Surrogate-model predictions

HfO2 (Pca21), As replacing a Hf atom next to C at an O site / ML-predicted HSE06 / energy gain upon As_Hf(+1) + C_O(-2) → As_Hf–C_O(-1) 2.48 eV